# Machine-learning estimates for possibly hypothetical materials

[ML-r²SCAN] Be₃BrLi₄O₁₂P₃ (#218): static permittivity = 5.2